# ML estimates for real and hypothetical materials

With ML-r2SCAN and r2SCAN+rVV10, we obtain for CsInBr4 (space group Pnna) a static k value of 5.64. With ML-r2SCAN, we obtain for Y5TiGa4 (space group P4/mmm) an E_form of -0.48 eV/atom. With ML-r2SCAN+rVV10, we obtain for Ba4SiAs4 (space group P-43n) a r2SCAN-BTE orientationally averaged lattice thermal conductivity at 300 K in the isotopically pure limit of 1.51 W m⁻¹ K⁻¹. Calculations on Ir(001) on CaMoO4(112) (scheelite structure) with ML-r2SCAN+rVV10 (remark: this method failed a lab check) yield an interfacial work of separation of 1.02 J/m^2. Calculations on a-Co90W6Ga4 (at.%) with ML-r2SCAN (remark: a learned potential made the glass; the modulus is about 15% above a fully relaxed glass's) yield a modulus of elasticity in tension of 163 GPa. Calculations on melt-quenched amorphous Ge35Se29S36 (at.%) with ML-r2SCAN+rVV10 (remark: a learned potential made the glass) yield a modulus of elasticity in tension of 18.0 GPa. With ML-HSE06, we obtain for CsNaAl2I8 (space group P-3) an estimated band gap Eg of 4.63 eV. Calculations on Ag(001) on CaCO3(10−14) (calcite structure) with ML-r2SCAN+rVV10 (remark: this method failed a lab check) yield an interfacial work of separation of 0.51 J/m^2. With ML-r2SCAN+rVV10, we obtain for melt-quenched amorphous Sb18Te24Se58 (at.%) (remark: a learned potential made the glass) a formation energy relative to the pure elements of -0.02 eV/atom. Calculations on a hexagonal WS2(0001)/tetragonal Y2Ge2O7(001) stack with ML-r2SCAN+rVV10 with HSE06 band edges yield a ΔEv (film relative to the substrate) of 2.34 eV. Calculations on Mg4B2Al (space group R-3m) with ML-r2SCAN yield a modulus of rigidity of 42.4 GPa. With ML-r2SCAN+rVV10, we obtain for tetragonal In(110) on a cubic CaS(100) substrate (remark: this method failed a lab check) an interfacial work of separation of 0.48 J/m^2. Calculations on Fm-3m Pt(111) on P4/nmm NaMgAs(001), fit 2 with ML-r2SCAN+rVV10 with HSE06 band edges (remark: this method failed a lab check) yield an electron injection barrier of 0.66 eV. Calculations on the (010) surface of CdAl2S4 (cadmium aluminum sulfide) (space group Cccm) with ML-r2SCAN yield a VBM depth below vacuum of 6.67 eV. With ML-r2SCAN, we obtain for Ni16TeIr8Au3Se2 (space group P4/m) a modulus of rigidity of 59 GPa. With ML-r2SCAN, we obtain for the (010) surface of NiPtP (space group P21/m) an electron work function of 5.14 eV. With ML-r2SCAN, we obtain for a neutral V_Y center in Y3Au3Pb4 (space group I-43d) (at the Y-rich extreme) a defect formation enthalpy ΔHf of 3.03 eV. Calculations on melt-quenched amorphous Zr0.92Ti0.08O0.348N1.101 with ML-r2SCAN (remark: a learned potential made the glass) yield a static dielectric constant of 30.8. With ML-PBEsol+SOC, we obtain for Tl2NbO4 (space group Cmce) a bulk resistivity at room temperature of 45.8 μΩ-cm. With ML-r2SCAN with HSE06's shift, we obtain for melt-quenched amorphous Al0.71B0.19La0.1O1.036N0.309 (remark: a learned potential made the glass; this method failed a lab check) an estimated Tauc gap energy ET of 5.25 eV. Calculations on Pr3Gd4Ag3Sn5 (space group R-3m) with ML-r2SCAN yield a bulk resistivity at room temperature of 83 μΩ-cm. Calculations on In0.0625Al0.9375N/In0.1875Al0.5Ga0.3125N on AlN(0001) with ML-HSE06+SOC (remark: this method failed a lab check) yield a ΔEc (second layer relative to the first layer) of -1.05 eV. Calculations on SnSeS (space group P3m1) with ML-r2SCAN yield a clamped-ion dielectric permittivity ε(∞) of 7.81. Calculations on amorphous Sc0.8Er0.2O1.5 on InAlAs2 with ML-r2SCAN with hybrid band edges (remark: a learned potential made the glass; this method failed a lab check; 4f levels left out) yield a CBO (insulator relative to the semiconductor) of 1.82 eV.